Neural-network predictions for known or invented materials (not simulated directly).

Task: estimate the ML-r²SCAN result for Au3 Zn5 (Aem2).
Answer: formation energy -0.18 eV per atom

Q: What does ML-r2SCAN+rVV10 give for a film of Ni(111) on Pd2Si(11−21) (remark: this method failed a lab check)?
A: The work of separation is 3.62 J/m².

Q: What does ML-r2SCAN+U give for Cd3 Li1 Na2 O12 P3 (P2/m) (remark: without LO-TO splitting)?
A: The highest zone-center phonon frequency is 1143 cm⁻¹.

Q: What does ML-r2SCAN+rVV10 give for CuGaO2(01-12)/RbLaO2(10-14) (remark: this method failed a lab check)?
A: The work of separation is 0.94 J/m².

Q: What does ML-r²SCAN give for Be1 P1 Sb1 Sn1 (Cc)?
A: The hole mass is 0.243 m_e.

Q: What does ML-r2SCAN+rVV10 with HSE06 band edges give for a film of hexagonal BN(0001) on RuAs2(010), lattice match 2?
A: The valence offset (film less substrate) is -1.15 eV.

Q: What does ML-r²SCAN give for B28Ca66Nb6 metallic glass (remark: a learned potential made the glass; the modulus is about 15% above a fully relaxed glass's)?
A: The Young's modulus is 23.5 GPa.

Task: estimate the ML-HSE result for K3LiSnS4 (P-43n).
Answer: estimated band gap 3.77 eV

Q: What does ML-r2SCAN+rVV10 with HSE06 band edges give for BaPd(010) deposited on Ge2Sb2Te5(0001) (remark: this method failed a lab check)?
A: The electron barrier is -0.10 eV.

Q: What does ML-r²SCAN give for a Cu1 O3 Ta1(001) slab (C2/m)?
A: The ionization potential is 5.45 eV.

Task: estimate the ML-HSE result for Br3 Cr1 H9 N3 (P-1).
Answer: estimated band gap 3.79 eV

Q: What does ML-r²SCAN give for Cl4 F6 Na3 O4 P1 Pb4 (P-1)?
A: The shear modulus is 13.3 GPa.